Machine-learning estimates, not calculations

Crystal, Space group, System, Method, Remark, Result
HfSiO4, I41/amd, nearest-neighbor pair of substitutional Y on the Si sublattice and P on the Hf site, ML-estimated HSE06, shallow levels aren't counted, thermodynamic +1/0 level above the valence band 0.97 eV
4H-SiC, -, nearest-neighbor pair of N replacing a C atom and Bi in place of one Si atom, estimated HSE06, -, "energy lowering upon pairing, Bi_Si(+1) + N_C(+1) → Bi_Si–N_C(+2) -0.47 eV"
beta-Si3N4, P63/m, Ge occupying one Si site and Ag at a site normally held by Si on neighbouring sites, surrogate HSE06, -, "complex binding energy, Ag_Si(+1) + Ge_Si(0) → Ag_Si–Ge_Si(+1) 0.03 eV"
2H-AlN, -, nearest-neighbour pair of Se occupying one N site and one Li atom in place of a host Al atom, ML-predicted HSE06, -, binding energy (positive if they attract) (Li_Al(-2) + Se_N(+1) → Li_Al–Se_N(-1)) 2.01 eV
diamond, -, interstitial Fe atom next to interstitial Fe, ML-predicted HSE06, shallow levels aren't counted, "+1/0 level, VBM-referenced 3.18 eV"
rhombohedral LaAlO3, R-3c, 1NN complex of Zn occupying one La site with In substituting for La, ML-HSE06, shallow levels aren't counted, thermodynamic charge transition level (0/-1) from the valence band 0.59 eV
rutile GeO2, P42/mnm, interstitial Co next to interstitial Li, ML-predicted HSE06, -, "energy lowering upon pairing, Co_i(+2) + Li_i(+1) → Co_i–Li_i(+3) -0.55 eV"
zinc-blende GaP, F-43m, C interstitial paired with an O_i interstitial, ML-predicted HSE06, -, binding energy (positive if they attract) (C_i(+1) + O_i(0) → C_i–O_i(+1)) 1.06 eV
romarchite (SnO), -, one Mn atom in an interstitial position as a nearest neighbour of F at a site normally held by O, ML-predicted HSE06, -, charge-neutral pair binding energy -0.14 eV
HfZrO4, Pc, "Sr_Hf substitutional defect adjacent to a single O interstitial, an ordered alloy", ML-predicted HSE06, shallow levels aren't counted, location of ε(0/-2) above the valence band edge 1.61 eV
cuprite Cu2O, -, Ge substituting for Cu paired with the As_Cu substitutional defect at nearest-neighbour distance, ML-estimated HSE06, -, binding energy (positive if they attract) (Fermi level at the conduction band's bottom) 0.21 eV
alpha-Al2O3, -, Mo on Al's site next to Zr on Al's site, ML-estimated HSE06, -, fixed-charge binding energy for Mo_Al(0) + Zr_Al(+1) → Mo_Al–Zr_Al(+1) 0.42 eV
TaN, P-6m2, "vacancy-assisted Ga on N sites (with V_N), WC-type", ML-predicted r2SCAN, -, activation energy for migration 5.03 eV
orthorhombic NiSi, -, Ge_Ni with a neighbouring V_Ni, estimated r2SCAN, -, energy barrier for diffusion (excluding formation) 2.4 eV
HfO2, Pca21, Mg on the Hf site next to a Cr atom at an interstitial site, surrogate HSE06, shallow levels aren't counted, location of ε(+2/+1) above the valence band edge 1.85 eV
β-Ga2O3, -, Zn replacing a Ga atom paired with interstitial O, ML-predicted HSE06, -, fixed-charge binding energy for Zn_Ga(-1) + O_i(+1) → Zn_Ga–O_i(0) 0.82 eV
α-quartz SiO2, -, H_i-Na_i complex, ML-HSE06, -, pair binding energy for a Fermi level at the valence band's top -1.13 eV
zinc-blende AlAs, -, Cl_As-F_As complex, estimated HSE06, shallow levels aren't counted, "+4/+2 level, VBM-referenced 0.18 eV"
InGaZnO4, P2/m, "interstitial O and the Mn-on-Zn substitution on neighbouring sites, an ordered alloy", surrogate HSE06, -, complex binding energy for total charge +2 0.18 eV
wurtzite BeO, -, complex of gallium replacing an oxygen atom and rhenium on the beryllium site, ML-HSE06, -, binding energy (positive if they attract) (Fermi level at the valence band's top) -4.19 eV
diamond cubic Si, Fd-3m, Fe at an interstitial site directly beside the C interstitial, surrogate HSE06, -, complex binding energy for total charge 0 1.5 eV
monoclinic ZrO2, -, Na on Zr's site next to interstitial O, surrogate HSE06, shallow levels aren't counted, transition level above valence band (-3/-5) 3.1 eV
bulk 2H-WSe2, -, N_Se-Zr_W complex, ML-estimated HSE06, shallow levels aren't counted, energy of the 0/-1 transition above the valence band top 0.1 eV
zinc-blende ZnS, -, complex of substitutional cadmium on the zinc sublattice and lutetium on the zinc site, ML-predicted HSE06, -, binding energy (positive if they attract) (Cd_Zn(0) + Lu_Zn(+1) → Cd_Zn–Lu_Zn(+1)) 0.1 eV